ML estimates for possibly hypothetical materials (not first-principles results).

Crystal, Symmetry, Method, Interband ε2 at 1 eV
ZnPtRu2Sc4, "R-3m, No. 166", ML-r2SCAN meta-GGA, 41
TiZr2Hf2Y3GeN3, "P4mm, No. 99", ML-r2SCAN meta-GGA, 26
Zn9Pd2Ni, "P-1, No. 2", ML-r2SCAN meta-GGA, 25
Y2Ir3AgP4, R-3m, ML-r2SCAN meta-GGA, 27
Nb12CuAl3, Pmmm, ML-r2SCAN meta-GGA, 51
Ca3Pd2Ti, Imm2, ML-r2SCAN meta-GGA, 32
Ta2Ni2Zn, Immm, ML-r2SCAN meta-GGA, 36
Ga3Mo4Ra, "P4/mmm, No. 123", ML-r2SCAN meta-GGA, 26
Bi12Ru4Sr, "C2/m, No. 12", ML-r2SCAN meta-GGA, 27
Pt4Ir4Zn3Sc2Mg3, "P4/mmm, No. 123", ML-r2SCAN meta-GGA, 34
Zn6Ag5, "C2, No. 5", ML-r2SCAN meta-GGA, 42
Ba6Cd4NiBi8, P321, ML-r2SCAN meta-GGA, 9
Zr2YAs3, "Immm, No. 71", ML-r2SCAN meta-GGA, 10
La2DyZn3Si4, P-1, ML-r2SCAN meta-GGA, 28
Au2Pt5Al2Ca6, "Cmcm, No. 63", ML-r2SCAN meta-GGA, 35
SnNi3Ca2Ge, "Pmma, No. 51", ML-r2SCAN meta-GGA, 30